Surrogate-model predictions

surrogate hybrid DFT (HSE06) gives He(i) migration in 4H-SiC (2+ charge state) a migration barrier of 2.05 eV.
ML-estimated hybrid DFT (HSE06) predicts that Br(i) migration in α-quartz SiO2 (1+ charge state) has a migration barrier of 0.57 eV.
ML-DFT (r2SCAN) predicts that vacancy-assisted diffusion of substitutional magnesium on nitrogen sites in WC-type TaN has a migration barrier of 4.69 eV.
ML-estimated DFT (r2SCAN) predicts that Ge migration by the interstitial mechanism in Y2O3 (Ia-3) (bixbyite, charge +2) has a migration barrier of 1.45 eV.